ML-HSE predicts that rhombohedral Na2LiNp3F18 (#148) has an estimated electronic band gap of 3.42 eV.

ML-r²SCAN gives Sc2MnPtC (P4/mmm) an estimated electronic band gap of 0.00 eV.

ML-r2SCAN, quasi-harmonic to first order gives Tm8Te (P-62m) a mean linear thermal expansion coefficient at room temperature from r2SCAN of 11.0 10⁻⁶/K.

ML-HSE06 + spin-orbit coupling predicts that an InxAl1−xN (x = 0.125)/ZnO heterostructure on GaN(0001) (remark: this method failed a lab check) has a barrier height for holes going from In0.125Al0.875N to ZnO of -0.52 eV.

ML-r2SCAN+rVV10 gives monoclinic K2ReBr4F2 (#12) a formation energy per atom of -1.73 eV/atom.

ML-r2SCAN+rVV10 gives orthorhombic AuPS (#62) a bulk modulus B of 44.0 GPa.

ML-HSE predicts that orthorhombic MnInHfS3 (#63) has an estimated electronic band gap of 0.00 eV.

ML-r²SCAN predicts that a monoclinic Th4P2C5(001) slab (#12) has a surface energy σ of 1.00 J m⁻².

ML-r²SCAN predicts that rhombohedral SrIn2SnO6 (#146) (temperature: 300) has an isotope-pure κ_ph at room temperature, averaged over directions (BTE, r2SCAN) of 7.1 W/(m·K).

ML-r2SCAN with hybrid band edges predicts that a-Al0.9Ba0.1O1.45/4H-SiC (remark: a learned potential made the glass; this method failed a lab check) has a conduction band offset (CBO, Al0.9Ba0.1O1.45 relative to 4H-SiC) of 0.97 eV.

ML-r2SCAN with HSE06 band edges predicts that Ca vacancy in CaCuAs (P63/mmc) (in the growth that favours it most) (remark: further charges may be stable) has a formation energy with the Fermi level at midgap of -0.25 eV.

ML-DD-RSH-CAM with spin-orbit coupling predicts that orthorhombic PbGe2S5 (#62) has an estimated electronic band gap of 2.64 eV.

ML-GGA-PBEsol predicts that tetragonal CoCu5ZnTe2 (#119) has a rigidity modulus of 28.6 GPa.

ML-RPBE predicts that a tetragonal VPd3(100) slab (#139) has a nitrogen adsorption energy calculated with the RPBE functional of -0.76 eV.

ML-r2SCAN+rVV10 predicts that the (001) surface of Na6HgTe3 (P4/nmm) has a surface energy σ of 0.26 J m⁻².

ML-HSE predicts that monoclinic La2Zr3Se9 (#12) has an estimated electronic band gap of 1.15 eV.

ML-r2SCAN with HSE06 band edges gives the YCu2/β-Ga2O3(100) contact (remark: this method failed a lab check) a Schottky barrier height for electrons of 0.08 eV.

ML-r²SCAN gives LaMg2Fe2Mo4Pt7 (P4mm) a rigidity modulus of 82 GPa.

ML-r²SCAN gives an isolated Ti solute atom in cubic Ag (#225) a ΔH_sol (elemental solute reference) of 0.60 eV.

ML-r2SCAN+rVV10 predicts that the (102) surface of Ga4SiSb2Se (I-42m) has a surface energy σ of 0.72 J m⁻².

ML-r²SCAN gives tetragonal Y2BeO4 (#139) an estimated electronic band gap of 2.56 eV.

ML-r2SCAN+rVV10 predicts that melt-quenched amorphous SiO2-Al2O3-B2O3 (22.9 mol% Al2O3 and 4.5 mol% B2O3, balance SiO2) (remark: a learned potential made the glass) has a density (d) of 2.39 g/cc.

ML-r²SCAN predicts that rhombohedral CsRu2(AsO4)3 (#167) (temp. 300 K) has a lattice thermal conductivity without isotope scattering of 2.59 W/(m·K).

ML-r2SCAN+rVV10 with HSE06 band edges gives tetragonal WO3(001) on top of cubic Li2O(111) a barrier height for holes going from WO3 to Li2O of -1.57 eV.

ML-r²SCAN gives an amorphous SiO2–HfO2 dielectric stack incorporating an interlayer of bismuth oxide (remark: a learned potential made the glass; this method failed a lab check; the HfO2 is largely crystalline) a V_th shift of -0.719 V.

ML-r2SCAN+rVV10 predicts that the interchange of one In atom and one Sr atom in cubic Sr3In7BiTeS12 (#230) (charge: 0) has a formation energy of a pair of neighbouring anti-site defects of 0.56 eV.

ML-HSE predicts that rhombohedral KYO2 (#166) (remark: without LO-TO splitting) has a highest-frequency Γ mode without LO–TO splitting of 494 cm⁻¹.

ML-HSE predicts that the (100) surface of Mg3LaSb3 (P213) (from the bulk band edges) has a VBM depth below vacuum of 4.53 eV.

ML-r2SCAN+rVV10 gives a stack of two CdAsSe3 monolayers (remark: this method failed a lab check) an interlayer separation energy of 0.266 J m⁻².

ML-r2SCAN+rVV10 predicts that hexagonal KAs4O6Cl (#191) (remark: without LO-TO splitting) has a highest-frequency Γ mode without LO–TO splitting of 825 cm⁻¹.

ML-HSE gives rhombohedral LaYBr6 (#146) an estimated electronic band gap of 5.15 eV.

ML-r²SCAN predicts that rhombohedral LiYPdGe2 (#166) has a bulk modulus B of 91 GPa.